Surrogate-model predictions.

Within ML-r2SCAN, GaCoMg2 in P2_1/m, No. 11 is found to have an unscreened Drude ħω_p of 2.92 eV. Within ML-r2SCAN, Zr3Pt2CuAl3 in P-62m is found to have an unscreened Drude ħω_p of 2.89 eV. Within ML-r2SCAN, Ru4Mo12Fe3C6O6 in R-3m, No. 166 is found to have an unscreened Drude ħω_p of 2.56 eV. Pb2Zn2La in I4/mmm, No. 139 was studied in ML-r2SCAN, where its unscreened Drude ħω_p equals 5.25 eV. Within ML-r2SCAN, PtPdMoV in Cmcm, No. 63 is found to have an unscreened Drude ħω_p of 4.27 eV. Within ML-r2SCAN, CoPt3Sb in C2/m, No. 12 is found to have an unscreened Drude ħω_p of 3.96 eV. Within ML-r2SCAN, In6FeCa12 in Im-3, No. 204 is found to have an unscreened Drude ħω_p of 1.94 eV. RaLaSe in P4/nmm, No. 129 was studied in ML-r²SCAN+rVV10, where its unscreened Drude ħω_p equals 2.26 eV. Within ML-r2SCAN, Au6RuCo2Ga12La3 in Cm, No. 8 is found to have an unscreened Drude ħω_p of 3.18 eV. Within ML-r2SCAN, CaGe5 in P-1, No. 2 is found to have an unscreened Drude ħω_p of 2.34 eV. Within ML-r2SCAN, Mo2Ga6Nb10SN3 in P-3c1, No. 165 is found to have an unscreened Drude ħω_p of 2.61 eV. Within ML-r2SCAN, Ga2Pd5Sc in I4/mmm, No. 139 is found to have an unscreened Drude ħω_p of 3.91 eV. Mg4RhIr3 in R-3m was studied in ML-r2SCAN, where its unscreened Drude ħω_p equals 7.31 eV. Within ML-r2SCAN, Ca5Au2Zn in I4/mcm is found to have an unscreened Drude ħω_p of 3.08 eV. Within ML-r2SCAN, Ni10FeAl4Mg2Y in P-4m2, No. 115 is found to have an unscreened Drude ħω_p of 3.63 eV. Within ML-r²SCAN+rVV10, OsRuCa2O6 in P2_1/m, No. 11 is found to have an unscreened Drude ħω_p of 1.73 eV. Zn10AuNi4 in C2/m, No. 12 was studied in ML-r2SCAN, where its unscreened Drude ħω_p equals 5.90 eV. Sn7Fe2La3 in Cmmm, No. 65 was studied in ML-r2SCAN, where its unscreened Drude ħω_p equals 2.58 eV. Pd8Sb2Te in C2/m was studied in ML-r2SCAN, where its unscreened Drude ħω_p equals 4.03 eV. BaTi2O in I4_1/amd, No. 141 was studied in ML-r2SCAN, where its unscreened Drude ħω_p equals 1.93 eV. In6Y2Ca in P6/mmm, No. 191 was studied in ML-r2SCAN, where its unscreened Drude ħω_p equals 4.86 eV. AlGaCuTi in Pmmm, No. 47 was studied in ML-r2SCAN, where its unscreened Drude ħω_p equals 4.76 eV. AgYSb in P-62m, No. 189 was studied in ML-r2SCAN, where its unscreened Drude ħω_p equals 2.12 eV. Ag7Ir2La in I4/mmm, No. 139 was studied in ML-r2SCAN, where its unscreened Drude ħω_p equals 4.12 eV. Ni4Sc5Ge6B3 in I4/mmm, No. 139 was studied in ML-r2SCAN, where its unscreened Drude ħω_p equals 2.65 eV. Y4Cu7Ge8Pd21 in P1 was studied in ML-r2SCAN, where its unscreened Drude ħω_p equals 2.89 eV. Ag2S3 in R-3c, No. 167 was studied in ML-r2SCAN, where its unscreened Drude ħω_p equals 2.59 eV. Within ML-r2SCAN, Sr2Mg4IrPt in Amm2 is found to have an unscreened Drude ħω_p of 3.68 eV. Zr3RuZn2 in P-3m1 was studied in ML-r2SCAN, where its unscreened Drude ħω_p equals 2.23 eV. HfTi3Nb12Pd9 in R-3m was studied in ML-r2SCAN, where its unscreened Drude ħω_p equals 3.01 eV. Rh6Ni40In2Al3Hf in R3m, No. 160 was studied in ML-r2SCAN, where its unscreened Drude ħω_p equals 3.43 eV. YSiSn11 in C2/m was studied in ML-r2SCAN, where its unscreened Drude ħω_p equals 4.28 eV.